These notes report only estimates from a machine-learned model of what the named methods would give, not calculations or measurements. Some random noise has been added.

The predicted trapping energy (energy released when the neutral cluster binds one more neutral interstitial) for interstitial Cr bound to a vacancy with one Ga on neighbouring lattice sites in elemental silicon-I, using surrogate HSE06, is 2.9 eV.
Note on the complex formed by Nb replacing Si and the Pt interstitial (Nb_Si–Pt_i) in zinc-blende Si0.5Ge0.5 (F-43m, ordered arrangement of the alloy atoms): pairing energy (neutral pair from neutral constituents, positive = bound) with surrogate HSE06 is 2.42 eV.
The entry for F replacing Si next to O at an interstitial site in zinc-blende Si<sub>0.5</sub>Ge<sub>0.5</sub> (atomically ordered alloy) records the surrogate HSE06 binding energy of the complex (energy cost of separating the pair) for neutral defects as 1.9 eV.
Within the surrogate HSE06 approximation, the binding energy (positive if they attract) (between neutral defects) for Sc(i)–Sr(Ge) in zinc-blende SiGe (ordered mixed crystal) takes the value 2.9 eV.
Our surrogate HSE06 estimate of the E_bind (isolated defects minus complex) for neutral pair from neutral constituents for the Ru-Ta pair (Ru_Ge–Ta_Ge) in diamond-cubic Ge (Fd-3m) is 2.25 eV.
The short answer is that the surrogate HSE06 complex binding energy for neutral pair from neutral constituents (energy released on pairing) for As on Ge's site next to interstitial W in diamond-cubic Ge (Fd-3m) is 0.68 eV.
[surrogate HSE06] The association energy for neutral defects (energy released on pairing) for a complex of zinc at an interstitial site and zinc at an interstitial site (Zn<sub>i</sub>–Zn<sub>i</sub>) in diamond cubic silicon is about 1.06 eV.
For the Zr<sub>i</sub>–Be<sub>Si</sub> pair in Si, the surrogate HSE06 binding energy of the complex (energy released on pairing) for neutral defects is 2.5 eV.
The surrogate HSE06 number for the pair binding energy (neutral defects, energy released on pairing) of Cd on Si's site next to Nb on Si's site in diamond cubic Si (Fd-3m) is 1.2 eV.
Our surrogate HSE06 estimate of the interstitial trapping energy (energy before capture minus energy after, neutral charge states throughout) for the N_i defect held at a vacant site bordered by four Ga in substitutional positions in diamond cubic Si is 3.79 eV.
For the complex formed by F substituting for Si and interstitial B in zinc-blende Si0.5Ge0.5 (F-43m, ordered mixed crystal), the binding energy (positive if they attract) (between neutral defects) at the surrogate HSE06 level of theory is 3.8 eV.
Entry for the SV complex in diamond-cubic germanium (Fd$\bar{3}$m, No. 227) with C at an interstitial site attached: surrogate HSE06 attachment energy (one extra neutral interstitial joining a neutral cluster, positive if bound) = 3.7 eV.
Using surrogate HSE06, we find that the binding energy (energy released on pairing) for neutral pair from neutral constituents for C on a lattice site neighboring a Fe interstitial in silicon is 1.2 eV.
